Surrogate-model predictions

| Formula | Space group | System | Functional | Remark | Result |
|---|---|---|---|---|---|
| dicopper oxide | Pn3̄m | Zr_{Cu}-Mg_{Cu} pair | surrogate hybrid DFT (HSE06) | shallow levels aren't counted | (+/0) donor level above the valence band 1.22 eV |
| θ-aluminium oxide | - | Crᵢ-Sb_{Al} pair | ML-hybrid DFT (HSE06) | shallow levels aren't counted | (3+/2+) triple donor level above the valence band 2.85 eV |
| cubic boron arsenide | F4̄3m | Nᵢ-Ge_{B} pair | ML-estimated hybrid DFT (HSE06) | shallow levels aren't counted | (+/0) donor level above the valence band 0.1 eV |
| wurtzite gallium(III) nitride | - | Y_{Ga}-Te_{N} pair | ML-hybrid DFT (HSE06) | shallow levels aren't counted | (2+/+) double donor level above the valence band 0.37 eV |
| zinc blende SiGe | - | Sb_{Si}-Ca_{Si} pair, ordered alloy | ML-predicted hybrid DFT (HSE06) | shallow levels aren't counted | (0/−) acceptor level above the valence band 0.34 eV |
| anatase TiO2 | I41/amd | La on Ti's site next to Zr on Ti's site | surrogate hybrid DFT (HSE06) | shallow levels aren't counted | (+/0) donor level above the valence band 0.9 eV |
| 4H-silicon carbide | - | pair made of substitutional vanadium on the carbon site and substitutional iodine on the carbon site | ML-hybrid DFT (HSE06) | shallow levels aren't counted | (3+/2+) triple donor level above the valence band 1.13 eV |
| hexagonal La2O3 | P-3m1 | Re on La's site next to interstitial Cu | ML-hybrid DFT (HSE06) | shallow levels aren't counted | (−/2−) double acceptor level above the valence band 4.57 eV |